compound; space group; system; method; remark; result
Sr2Ca(BO3)2; C2/m; Fe on Ca's site; ML-DD-RSH-CAM; further charges may be stable; acceptor level (0/−1) above E_v 6.70 eV
monoclinic silver dimolybdate (Ag2Mo2O7); P21/c, no. 14; neutral O vacancy (V_O), O-rich; ML-r²SCAN; -; formation energy E_f 3.42 eV
CaxPb1−xHfO3 (x = 0.5)/PbZrO3 heterojunction, pseudomorphic on PrScO3(001); -; -; an ML model of a dielectric-dependent hybrid+SOC; this method failed a lab check; valence band offset ΔE_v (positive if lower in PbZrO3) 0.23 eV
WIr3 on AlGaN2(000-1); -; -; ML-r²SCAN; -; γ_int 2.29 J m-2
orthorhombic CdO3; I222, no. 23; -; ML-r²SCAN+U; -; K_0 73 GPa
orthorhombic TaNb2WO8; Imm2, no. 44; -; ML-rev-vdW-DF2; -; predicted E_g 0.00 eV
single-layer h-BN/NiAl(110) interface; -; -; ML-r²SCAN+rVV10; -; unrelaxed work of adhesion 0.30 J m-2
hexagonal Ti13Cr2W2N19; P63/mmc, no. 194; -; ML-HSE; -; predicted E_g 0.00 eV
trigonal LaSeTaO6; P312, no. 149; temperature: 300; ML-r²SCAN; -; directionally averaged lattice thermal conductivity κ_l at 300 K for a monoisotopic composition (Peierls–Boltzmann equation, r2SCAN) 2.29 W m⁻¹ K⁻¹
Lu15Pt16TaO48; R3; (01-12) surface; ML-r²SCAN; -; surface formation energy 1.26 J m-2
tetragonal Y2Pb5Sn3; P4/mmm, no. 123; -; ML-r²SCAN; -; predicted E_g 0.00 eV
orthorhombic Ni2Si3; Pnma, no. 62; -; ML-r²SCAN; -; formation energy per atom -0.32 eV atom⁻¹
hexagonal copper scandium oxide (CuScO2); P63/mmc, no. 194; O-site C (C_O); ML-HSE; further charges may be stable; acceptor level (0/−1) above E_v 1.75 eV
PbSnO3/LaAlxY1−xO3 (x = 0.5) heterojunction, pseudomorphic on SrSnO3(001); -; -; an ML model of a dielectric-dependent hybrid+SOC; this method failed a lab check; valence band offset ΔE_v (positive if lower in LaAl0.5Y0.5O3) 0.63 eV
MgMnCo; P4mm; (103) surface; ML-r²SCAN+rVV10; -; vacuum work function 3.97 eV
glassy Sr-Y-Si-O (cation ratio Sr:Y:Si = 52:35:13); -; -; ML-r²SCAN; a learned potential made the glass; energy of formation -3.25 eV atom⁻¹
PtZn/β-Ga2O3(100) metal-semiconductor junction; -; -; ML-r²SCAN; -; γ_int 1.41 J m-2
triclinic Rb7SbN4F24; P-1, no. 2; -; ML-r²SCAN+rVV10; -; hole effective mass m_p* 46 m_e
monoclinic TlGa2NbO6; C2/m, no. 12; -; ML-HSE; -; predicted E_g 4.44 eV
Ba3Gd3Cr5S3O25; P-31c; -; ML-r²SCAN+U; -; hole effective mass m_p* 15.7 m_e
Pd host with Cr solute at T = 600 K; -; -; ML-r²SCAN; -; ΔG_seg at grain boundaries -0.06 eV
Ni5Ga3/GaSb(001) metal-semiconductor junction; -; -; ML-r²SCAN; -; γ_int 0.92 J m-2
I4mm Pb2ZrTiO6(110) [perovskite (100)] on Pnma Cs2S(100); -; -; ML-r²SCAN+rVV10 with HSE06 band edges; -; valence band offset ΔE_v (positive if lower in Cs2S) -0.89 eV
amorphous SiO2/HfO2 with an oxide layer of 75% Ta and 25% Ra; -; -; ML-r²SCAN; "a learned potential made the glass; this method failed a lab check; the HfO2 is largely crystalline"; shift in threshold voltage -0.555 V
Cd(0001) on Mg-ended KMgF3(001) (cubic perovskite structure); -; -; ML-r²SCAN+rVV10 with HSE06 band edges; -; n-type Schottky barrier 4.33 eV
single-layer MoSe2/Ir(110) interface; -; -; ML-r²SCAN+rVV10; -; unrelaxed work of adhesion 1.62 J m-2
ZrTiTc; P3m1; -; ML-r²SCAN, from the Fermi surface; -; mean plasma energy ħω_p 3.94 eV
monoclinic RbSc3O5; C2/m, no. 12; (201) face, from the bulk band edges; ML-HSE; -; VBM depth below vacuum 5.95 eV
monoclinic ordered Ga0.75Al0.25N; Pm, no. 6; H interstitial (H_i); an ML model of the study of a defect (r²SCAN, against HSE06's band edges); further charges may be stable; formation energy of the defect with the Fermi level at mid-gap, under growth conditions that favour it 2.07 eV
AsOs2B2; Imm2; B migration by the vacancy mechanism, path: the easiest; ML-r²SCAN on a learned potential's paths; -; migration barrier 2.17 eV
monoclinic Ca16LuBi31O64; Cm, no. 8; (111) face, from the bulk band edges; ML-r²SCAN; -; VBM depth below vacuum 4.87 eV
ZnS/Si1−xGex (x = 0.5) heterojunction, pseudomorphic on Ge(001); -; -; ML-HSE06+SOC; this method failed a lab check; conduction band offset ΔE_c (positive if lower in ZnS) -0.19 eV